Estimated by a model fitted to DFT

Task: estimate the estimated HSE06 result for Ga on Al's site next to interstitial Ni in θ-Al2O3 [C2/m].
Answer: E_bind for neutral defects (positive if bound) 0.24 eV

Task: estimate the ML-predicted HSE06 result for a complex of tantalum substituting for hafnium and copper substituting for hafnium in monoclinic hafnium(IV) oxide.
Answer: E_bind for Cu_Hf^-1 + Ta_Hf^+1 → (Cu_Hf–Ta_Hf)^0 (positive if bound) 0.47 eV

Q: What does estimated HSE06 give for a complex of a sodium interstitial defect and a substitutional tellurium impurity in diamond cubic elemental silicon [No. 227]?
A: The E_bind for Te_Si^+1 + Na_i^+1 → (Te_Si–Na_i)^+2 (positive if bound) is -0.23 eV.